## 1L ZrSe3 on a Bi(01-12) electrode
ML-r²SCAN+rVV10 with HSE06 band edges results
remark: this method failed a lab check
ΦBn: 0.43 eV

## 1L SnSe on a NbSe2 electrode
ML-r²SCAN+rVV10 with HSE06 band edges results
remark: this method failed a lab check
ΦBn: 1.55 eV

## 1L HfSe2 on a Ni(111) electrode
ML-r²SCAN+rVV10 with HSE06 band edges results
remark: this method failed a lab check
ΦBn: 0.23 eV

## 1L PtSe2 on a TiN(100) electrode
ML-r²SCAN+rVV10 with HSE06 band edges results
remark: this method failed a lab check
ΦBn: 0.49 eV

## 1L GaSe on a NbS2 electrode
ML-r²SCAN+rVV10 with HSE06 band edges results
remark: this method failed a lab check
ΦBn: 2.46 eV

## 1L antimonene on a TiSe2 electrode
ML-r²SCAN+rVV10 with HSE06 band edges results
remark: this method failed a lab check
ΦBn: 1.59 eV

## 1L h-BN on a CoSi2(110) electrode
ML-r²SCAN+rVV10 with HSE06 band edges results
remark: this method failed a lab check
ΦBn: 3.56 eV

## monolayer ZrNCl on Sn(100)
ML-r²SCAN+rVV10 with HSE06 band edges results
remark: this method failed a lab check
ΦBn: 0.19 eV

## 1L MoSSe (Se side down) on an Y(0001) electrode
ML-r²SCAN+rVV10 with HSE06 band edges results
remark: this method failed a lab check
ΦBn: 0.63 eV

## 1L GeS on a Mg(10-10) electrode
ML-r²SCAN+rVV10 with HSE06 band edges results
remark: this method failed a lab check
ΦBn: 0.61 eV

## 1L MoS2 on a PtTe2 electrode
ML-r²SCAN+rVV10 with HSE06 band edges results
remark: this method failed a lab check
ΦBn: 0.35 eV

## 1L α-In2Se3 (octahedral In down) on a W(110) electrode
ML-r²SCAN+rVV10 with HSE06 band edges results
remark: this method failed a lab check
ΦBn: 0.22 eV

## monolayer GaTe on Ti2CCl2
ML-r²SCAN+rVV10 with HSE06 band edges results
remark: this method failed a lab check
ΦBn: 1.13 eV

## 1L BiOCl on a ZrTe2 electrode
ML-r²SCAN+rVV10 with HSE06 band edges results
remark: this method failed a lab check
ΦBn: 0.32 eV

## 1L MoSSe (S side down) on a VSe2 electrode
ML-r²SCAN+rVV10 with HSE06 band edges results
remark: this method failed a lab check
ΦBn: 0.77 eV

## 1L PdSe2 on a Td-WTe2 electrode
ML-r²SCAN+rVV10 with HSE06 band edges results
remark: this method failed a lab check
ΦBn: 1.09 eV